Estimates for ideal, clean interfaces

1. Ca(110)/MnPd(001): ML-r2SCAN+rVV10 ideal work of separation (W_sep) 2.4 J m-2
2. Pb(001) on C-ended W2C(110) (ζ-Fe2N structure): ML-r2SCAN+rVV10 (remark: this method has passed no lab check, and failed one on pairs that react) separation work 1.4 J m-2
3. TiSi2(010) [Cmcm]/ErSb(100): ML-r2SCAN+rVV10 ideal work of separation (W_sep) 1.8 J m-2
4. SrO(100)/BaZrO3(100): ML-r2SCAN+rVV10 ideal work of separation (W_sep) 1.3 J m-2
5. Pnma MoO3(100) on F-43m BeSe(110): ML-r2SCAN+rVV10 ideal work of separation (W_sep) 0.6 J m-2
6. Os(0001) on Ti-ended Ti5Si3(0001) (Mn5Si3 structure): ML-r2SCAN+rVV10 (remark: this method has passed no lab check, and failed one on pairs that react) separation work 4.4 J m-2
7. YPt2(110)/Cu3TaSe4(110): ML-r2SCAN+rVV10 (remark: this method failed a lab check: work of separation) ideal work of separation (W_sep) 1.5 J m-2
8. PdCoO2(01-15)/Li(100): ML-r2SCAN+rVV10 ideal work of separation (W_sep) 3.6 J m-2
9. LuIr2(110)/MgO(100): ML-r2SCAN+rVV10 (remark: this method failed a lab check: work of separation) ideal work of separation (W_sep) 1.3 J m-2
10. I4/mcm W2B(211) on R-3m KDyS2(10-14): ML-r2SCAN+rVV10 (remark: this method failed a lab check: work of separation) ideal work of separation (W_sep) 1.5 J m-2
11. Im-3m Ta(110) on I4/mmm Pt2Si(101): ML-r2SCAN+rVV10 ideal work of separation (W_sep) 4.1 J m-2
12. CsPbF3(110)/trigonal SiO2(01-11): ML-r2SCAN+rVV10 ideal work of separation (W_sep) 2 J m-2
13. K2Pt(110)/HfSe3(001): ML-r2SCAN+rVV10 ideal work of separation (W_sep) 0.8 J m-2
14. P6/mmm NbAu2(10-10) on P42/mnm IrO2(100): ML-r2SCAN+rVV10 ideal work of separation (W_sep) 5.6 J m-2
15. Au(111)/Hf5Si3(0001): ML-r2SCAN+rVV10 ideal work of separation (W_sep) 3.9 J m-2
16. F-43m LiZnN(110) on Pnma LaScO3(001): ML-r2SCAN+rVV10 ideal work of separation (W_sep) 2.2 J m-2
17. TiRe(110)/BaBiO3(10-1): ML-r2SCAN+rVV10 (remark: this method failed a lab check: work of separation) ideal work of separation (W_sep) 3.9 J m-2
18. Co2Al9(001)/Li(110): ML-r2SCAN+rVV10 ideal work of separation (W_sep) 1.9 J m-2
19. TiAl(001)/InN(11-20): ML-r2SCAN+rVV10 (remark: this method failed a lab check: work of separation) ideal work of separation (W_sep) 4.6 J m-2
20. Y2C3(100)/BaH2(100): ML-r2SCAN+rVV10 (remark: this method failed a lab check: work of separation) ideal work of separation (W_sep) 1.4 J m-2
21. Fm-3m PbS(111) on F-43m GaSb(111)B: ML-r2SCAN+rVV10 ideal work of separation (W_sep) 0.9 J m-2
22. ScGe(010)/FeRh(100): ML-r2SCAN+rVV10 ideal work of separation (W_sep) 2.7 J m-2
23. BiO2(100)/trigonal GeO2(10-10): ML-r2SCAN+rVV10 ideal work of separation (W_sep) 1.5 J m-2
24. CaTe(100)/hexagonal CdS(11-20): ML-r2SCAN+rVV10 ideal work of separation (W_sep) 0.4 J m-2
25. Mg(0001) on W2C(111) (ζ-Fe2N structure): ML-r2SCAN+rVV10 (remark: this method has passed no lab check, and failed one on pairs that react) separation work 2.5 J m-2
26. Pmmn RuB2(100) on P3221 SiO2(10-10): ML-r2SCAN+rVV10 (remark: this method failed a lab check: work of separation) ideal work of separation (W_sep) 2.6 J m-2
27. Co2Si(101)/GeSb2Te4(0001): ML-r2SCAN+rVV10 (remark: this method failed a lab check: work of separation) ideal work of separation (W_sep) 1.7 J m-2
28. Hf2Te(100)/TaTe2(20-1): ML-r2SCAN+rVV10 ideal work of separation (W_sep) 1.1 J m-2
29. Ni3Sn4(100)/Mn2Au(103): ML-r2SCAN+rVV10 ideal work of separation (W_sep) 2.6 J m-2
30. Ti(10-10)/GaP(111)B: ML-r2SCAN+rVV10 (remark: this method failed a lab check: work of separation) ideal work of separation (W_sep) 3.6 J m-2
31. Hf(0001)/SrPd2(111): ML-r2SCAN+rVV10 ideal work of separation (W_sep) 2.6 J m-2
32. TiN(100)/YZn(100): ML-r2SCAN+rVV10 ideal work of separation (W_sep) 1.9 J m-2